Surrogate-model predictions

Compound; Functional; Remark; Work of separation [J/m²]
Fe3C(010) on a Sr2ZnN2(110) substrate; surrogate r2SCAN+rVV10; this method failed a lab check: work of separation; 2.4
Pd2Ge(10-10) on a Nb3Se4(10-10) substrate; surrogate r2SCAN+rVV10; -; 1.74
Al(001)/wurtzite-type AlN(10−10); surrogate r2SCAN+rVV10; this method failed its lab check; 2.15
Ni(100) on a Bi2Al4O9(001) substrate; surrogate r2SCAN+rVV10; this method failed a lab check: work of separation; 1.15
Fe(110) on a MoP(10-11) substrate; surrogate r2SCAN+rVV10; -; 4.14
R-3c FeBO3(10-14) on Fm-3m Rb2S(111); surrogate r2SCAN+rVV10; -; 0.58
Mo(110)/Al-terminated 211 MAX-type Nb2AlC(0001); surrogate r2SCAN+rVV10; this method has passed no lab check, and failed one on pairs that react; 4.36
Cmcm CaAg(001) on Cmcm TiSi2(021); surrogate r2SCAN+rVV10; -; 1.99
Sc3InN(100) on a CsPbCl3(100) substrate; surrogate r2SCAN+rVV10; this method failed a lab check: work of separation; 1.4
I4/mcm Mo2B(001) on I-42m Cu2CdSnS4(001); surrogate r2SCAN+rVV10; this method failed a lab check: work of separation; 3.19
CuAl(10-1) on a BaCl2(001) substrate; surrogate r2SCAN+rVV10; this method failed a lab check: work of separation; 0.57
PdCu3(100) on a ZrSiS(001) substrate; surrogate r2SCAN+rVV10; -; 1.6